# Surrogate-model predictions for known or invented materials (not first-principles results)

| compound | symmetry | method | shear modulus [GPa] |
|---|---|---|---|
| Ag2 Cu1 Ni4 O7 | I4/m, #87 | ML-r2SCAN+U+rVV10 | 40.7 |
| Ba4As2Se | I-42d | ML-r2SCAN+rVV10 | 20.4 |
| Co1 Ge2 Pt1 | P4/mmm, #123 | ML-r²SCAN | 46.0 |
| K2LiAlF6 | Pbam | ML-r²SCAN | 30.0 |
| Ge3 Ta4 V1 | I4/mcm, #140 | ML-r²SCAN | 112 |
| Al1 Cr1 Fe1 O4 | Imma, #74 | ML-r²SCAN | 87 |
| Al6 Au4 La1 | P6̄m2, #187 | ML-r²SCAN | 47.5 |
| Ac1 Ir6 Si4 | P6̄m2, #187 | ML-r²SCAN | 114 |
| Al1 In1 Pd2 Ta2 | I4̄m2, #119 | ML-r²SCAN | 65 |
| Ni2 Th1 Zr2 | C2/m, #12 | ML-r²SCAN | 29.4 |
| Ba3 C1 | Pmma, #51 | ML-r²SCAN | 5.4 |
| Mg31HgSe31 | P4mm | ML-r²SCAN | 25.1 |
| Co2 In1 Sn1 | Fm3̄m, #225 | ML-r²SCAN | 61 |
| Mo2 Te3 | Cmcm, #63 | ML-r2SCAN+rVV10 | 32.3 |
| Fe6 O36 Sb1 Y17 | P1, #1 | ML-r²SCAN | 57 |
| Co16 In1 Nb2 Sc1 Ti4 | R3m, #160 | ML-GGA-PBEsol | 103 |